Neural-network predictions for real and hypothetical materials (not calculations)

With ML-DFT (r2SCAN), we obtain for hexagonal Ca₂ScGa₆ intermetallic in P6/mmm, no. 191 a plasma frequency of 4.27 eV. With ML-DFT (r2SCAN), we obtain for cubic thulium iridium telluride TmIrTe in F-43m, no. 216 a plasma frequency of 1.29 eV. Calculations on TiRhSi2 in Pnma with ML-DFT (r2SCAN) yield a plasma frequency of 2.48 eV. Calculations on hexagonal chromium palladium silicide CrPd₃Si₂ in P-62m, no. 189 with ML-DFT (r2SCAN) yield a plasma frequency of 2.76 eV. Calculations on tetragonal TaRh₂Pd intermetallic in I4/mmm, no. 139 with ML-DFT (r2SCAN) yield a plasma frequency of 4.69 eV. Calculations on orthorhombic Ca₂Sc₄Zn₉ intermetallic in Cmcm, no. 63 with ML-DFT (r2SCAN) yield a plasma frequency of 2.77 eV. With ML-DFT (r2SCAN), we obtain for cubic Ba₂GaSn₆ intermetallic in Fm-3m, no. 225 a plasma frequency of 4.12 eV. With ML-r2SCAN+rVV10, we obtain for TiS2 in P63mc a plasma frequency of 0.86 eV. Calculations on cubic ScAu₂Rh intermetallic in Fm-3m, no. 225 with ML-DFT (r2SCAN) yield a plasma frequency of 4.00 eV. Calculations on trigonal BiSn₅Te₇Se₂ in P-3m1, no. 164 with ML-r2SCAN+rVV10 yield a plasma frequency of 2.19 eV. Calculations on orthorhombic Tb₄Pt₃Ga₁₆ intermetallic in Pmmm, no. 47 with ML-DFT (r2SCAN) yield a plasma frequency of 3.13 eV. Calculations on orthorhombic GeTa₄Te₄ in Pbam, no. 55 with ML-r2SCAN+rVV10 yield a plasma frequency of 1.24 eV. With ML-r2SCAN+rVV10, we obtain for monoclinic ordered InAgTe₀.₂₅Se₁.₇₅ in P2/m, no. 10 a plasma frequency of 0.84 eV. Calculations on tetragonal TaRh₂Bi₃ intermetallic in P4/mmm, no. 123 with ML-DFT (r2SCAN) yield a plasma frequency of 3.94 eV. Calculations on trigonal Mn₃CrAs₂C₂ in P3m1, no. 156 with ML-DFT (r2SCAN) yield a plasma frequency of 2.32 eV. With ML-DFT (r2SCAN), we obtain for SrCo5As3 in Cmcm a plasma frequency of 1.89 eV. Calculations on trigonal NiCu₂Zn₃ intermetallic in P-31m, no. 162 with ML-DFT (r2SCAN) yield a plasma frequency of 7.68 eV. With ML-DFT (r2SCAN), we obtain for tetragonal Ti₄TaFe₅ intermetallic in P4/mmm, no. 123 a plasma frequency of 3.86 eV. With ML-r2SCAN, from the Fermi surface, we obtain for orthorhombic PZnB₄ in Cmmm, no. 65 a mean plasma frequency of 5.14 eV. Calculations on tetragonal Y₂BaGa₂ intermetallic in P4/mbm, no. 127 with ML-DFT (r2SCAN) yield a plasma frequency of 2.43 eV. With ML-DFT (r2SCAN), we obtain for tetragonal Pd₆AuBi intermetallic in P4/mmm, no. 123 a plasma frequency of 3.74 eV. Calculations on Ca2Pt2Ag in C2/c with ML-DFT (r2SCAN) yield a plasma frequency of 3.55 eV. Calculations on tetragonal Pt₅Pd₅Ni₄Zn₆La₈ in I4/mmm, no. 139 with ML-DFT (r2SCAN) yield a plasma frequency of 2.78 eV. With ML-DFT (r2SCAN), we obtain for tetragonal magnesium rhodium arsenide Mg₃Rh₄As in I4/mmm, no. 139 a plasma frequency of 4.35 eV. With ML-DFT (r2SCAN), we obtain for TaSeSb in P4/nmm a plasma frequency of 3.12 eV. With ML-DFT (r2SCAN), we obtain for orthorhombic copper gold germanide CuAu₂Ge₃ in Cmmm, no. 65 a plasma frequency of 6.33 eV. Calculations on monoclinic strontium nickel tin phosphide Sr₂Ni₁₅SnP₆ in P2₁/m, no. 11 with ML-DFT (r2SCAN) yield a plasma frequency of 2.26 eV. Calculations on BaTaNiH2N3 in P4/mmm with ML-DFT (r2SCAN) yield a plasma frequency of 1.77 eV. With ML-r2SCAN, from the Fermi surface, we obtain for tetragonal cesium yttrium antimonide Cs₂Y₇Sb in P-4m2, no. 115 a mean plasma frequency of 1.38 eV. With ML-DFT (r2SCAN), we obtain for Y3NiAl3Ge2 in P-62m a plasma frequency of 3.17 eV. With ML-DFT (r2SCAN), we obtain for monoclinic hafnium manganese carbide HfMn₅C₅ in C2/m, no. 12 a plasma frequency of 2.31 eV. With ML-DFT (r2SCAN), we obtain for cubic Ru₈Sn₃CuTi₃Y in Fm-3m, no. 225 a plasma frequency of 3.03 eV.